Neural-network predictions for materials that may not exist:

ML-r²SCAN run on LaTaSnO6 (P321) finished: bulk modulus B0 = 146 GPa
ML-HSE06 + spin-orbit coupling run on In0.3125Ga0.6875As/Zn0.3125Cd0.6875S0.4375Se0.5625 on In0.875Ga0.125P(110) (remark: this method failed a lab check) finished: conduction band lineup (Zn0.3125Cd0.6875S0.4375Se0.5625 measured from In0.3125Ga0.6875As) = 0.07 eV